Machine-learning estimates, not calculations

{"compound": "zinc-blende AlAs", "system": "interstitial Sb (Sb_i) diffusion, singly positive", "method": "ML-r²SCAN", "migration barrier [eV]": 1.05}
{"compound": "baddeleyite-type HfO2", "system": "Cd_Hf–Nb_Hf complex", "method": "estimated HSE", "binding energy (positive if bound) for Cd_Hf (q = -2) + Nb_Hf (q = +1) ⇌ (Cd_Hf–Nb_Hf) (q = -1) [eV]": 0.69}
{"compound": "monoclinic ZrO2", "space_group": "P21/c", "system": "Nb on Zr's site next to Ta on Zr's site", "method": "estimated HSE", "binding energy (positive if bound) for Nb_Zr (q = -1) + Ta_Zr (q = +1) ⇌ (Nb_Zr–Ta_Zr) (q = 0) [eV]": 0.26}
{"compound": "anatase TiO2", "system": "In_Ti–C_i complex", "method": "ML-estimated HSE", "binding energy (positive if bound) for In_Ti (q = -1) + C_i (q = +4) ⇌ (In_Ti–C_i) (q = +3) [eV]": 0.63}
{"compound": "zinc-blende ZnSe", "space_group": "F-43m", "system": "P on Se's site next to Zr on Zn's site", "method": "ML-HSE", "binding energy (positive if bound) for P_Se (q = -1) + Zr_Zn (q = +1) ⇌ (P_Se–Zr_Zn) (q = 0) [eV]": 0.71}
{"compound": "InGaZnO4", "space_group": "No. 10", "system": "N_O–Si_O complex, ordered mixed crystal", "method": "estimated HSE", "binding energy (positive if bound) for EF at the CBM [eV]": -0.09}
{"compound": "h-BN", "space_group": "No. 194", "system": "Al_B–F_i complex", "method": "surrogate HSE", "binding energy (positive if bound) for EF at midgap [eV]": 1.09}
{"compound": "hexagonal GaN", "system": "Si_Ga–Na_i complex", "method": "ML-predicted HSE", "binding energy (positive if bound) for neutral pair from neutral constituents [eV]": -0.49}